Machine-learning estimates, not calculations

Task: estimate the ML-estimated r²SCAN+rVV10 result for Cmcm YGe(010) on P-3m1 ZrSe2(0001) (remark: this method failed a lab check: work of separation).
Answer: work of separation 1.5 J/m²

Task: estimate the ML-estimated r²SCAN+rVV10 result for a film of Mo3Al2C(100) on SiO2(001) (P4_12_12) (remark: this method failed a lab check: work of separation).
Answer: work of separation 2.5 J/m²

Task: estimate the ML-estimated r²SCAN+rVV10 result for a film of Cu(110) on Pb3O4(100) (remark: this method failed a lab check: work of separation).
Answer: work of separation 1.8 J/m²

Q: What does ML-estimated r²SCAN+rVV10 give for a film of CuS(0001) on SrSn(010)?
A: The work of separation is 1.6 J/m².

Q: What does ML-estimated r²SCAN+rVV10 give for a film of TaC(100) on Tl(0001)?
A: The work of separation is 1.1 J/m².

Q: What does ML-estimated r²SCAN+rVV10 give for a film of RuAl(110) on Ti3AlC(100)?
A: The work of separation is 4.2 J/m².

Task: estimate the ML-estimated r²SCAN+rVV10 result for a film of MoB2(10-14) on K2MgH4(001) (remark: this method failed a lab check: work of separation).
Answer: work of separation 0.9 J/m²

Task: estimate the ML-estimated r²SCAN+rVV10 result for Bi(0001) bonded to RuO2(100) (remark: this method has passed no lab check, and failed one on pairs that react).
Answer: work of separation 0.8 J/m²

Q: What does ML-estimated r²SCAN+rVV10 give for a film of cubic TaN(100) on FeRh(100)?
A: The work of separation is 3.5 J/m².

Task: estimate the ML-estimated r²SCAN+rVV10 result for a film of ZrMo2(111) on PdSb2(111).
Answer: work of separation 4.2 J/m²

Q: What does ML-estimated r²SCAN+rVV10 give for Os(0001) on CaCO3(10−14) (calcite structure) (remark: this method failed a lab check: a work of adhesion's change between two substrates)?
A: The work of separation is 0.9 J/m².

Q: What does ML-estimated r²SCAN+rVV10 give for a film of Y3TaO7(010) on RbCl(100)?
A: The work of separation is 0.6 J/m².

Task: estimate the ML-estimated r²SCAN+rVV10 result for Ba(110) on Sn-ended Ti2SnC(0001) (211 MAX structure) (remark: this method has passed no lab check, and failed one on pairs that react).
Answer: work of separation 2.1 J/m²

Task: estimate the ML-estimated r²SCAN+rVV10 result for a film of Mg(0001) on WSe2(0001) (remark: this method failed a lab check: work of separation).
Answer: work of separation 0.3 J/m²

Q: What does ML-estimated r²SCAN+rVV10 give for a film of NbAu2(11-20) on LiBr(100) (remark: this method failed a lab check: work of separation)?
A: The work of separation is 0.6 J/m².

Q: What does ML-estimated r²SCAN+rVV10 give for I-4 Ni3P(110) on Fm-3m LaSb(100)?
A: The work of separation is 1.7 J/m².

Q: What does ML-estimated r²SCAN+rVV10 give for I4/mmm NbPd3(112) on C2/m NbSb2(10-1)?
A: The work of separation is 2.2 J/m².

Q: What does ML-estimated r²SCAN+rVV10 give for a film of Pt(110) on YB4(100)?
A: The work of separation is 4.6 J/m².

Task: estimate the ML-estimated r²SCAN+rVV10 result for P6/mmm FeSn(10-10) on Pnma GdAlO3(110) (remark: this method failed a lab check: work of separation).
Answer: work of separation 1.2 J/m²

Q: What does ML-estimated r²SCAN+rVV10 give for a film of Bi3Se4(0001) on Zn(0001)?
A: The work of separation is 0.4 J/m².

Q: What does ML-estimated r²SCAN+rVV10 give for Cmcm CaTi2O4(001) on Fm-3m Li3Sb(100) (remark: this method failed a lab check: work of separation)?
A: The work of separation is 1.8 J/m².

Q: What does ML-estimated r²SCAN+rVV10 give for a film of Ru(0001) on ScPd3(111)?
A: The work of separation is 4 J/m².

Q: What does ML-estimated r²SCAN+rVV10 give for a film of LaBO3(011) on Mg2GeO4(111)?
A: The work of separation is 2.3 J/m².

Task: estimate the ML-estimated r²SCAN+rVV10 result for a film of Zr2InN(10-10) on InNbO4(010) (remark: this method failed a lab check: work of separation).
Answer: work of separation 1.9 J/m²